Estimated by a model fitted to DFT

{"formula": "monoclinic HfO2", "sg": "P21/c", "case": "Na on Hf's site next to interstitial O", "xc": "estimated HSE06", "remark": "shallow levels aren't counted", "depth of the -3/-5 level below the CBM [eV]": 2.49}